formula	space group	case	method	remark	result
SiSrYLaOxNy glass (Si:Sr:Y:La = 50:20:18:12, O:N = 38:62)	-	-	ML-r2SCAN	a learned potential made the glass	ε(0) 14.4
Ba3 O9 Sc4(0001) slab	R-3, #148	-	an ML model of the study of adsorption in HSE06+D4 (starting from r2SCAN's structures)	-	energy of adsorption of H2O from the D4-corrected HSE06 hybrid functional -1.08 eV
B3 Cr2 Fe1 Hf1(010) slab	Cmcm, #63	-	ML-r2SCAN	-	surface energy γ 2.95 J m-2
Li5 O4 V1	P-1, #2	-	ML-r2SCAN+U and HSE06	-	clamped-ion dielectric permittivity ε(∞) 3.29
Cu4 Ni6 Y5	Fd-3m, #227	point defect V_Y×, Y-rich conditions	ML-r2SCAN	-	E_form 2.00 eV
C20H17NO2	P1, #1	-	ML-r2SCAN+U+rVV10	-	bulk modulus K 12.3 GPa
Cd1 Pb2 S6 Te1	C2/c, #15	-	ML-r2SCAN	-	ε∞ (r2SCAN) 9.9
Br6 Cl5 Cs2 Pu1 Tl5	P321, #150	-	ML-r2SCAN+rVV10	-	estimated bandgap energy 0.82 eV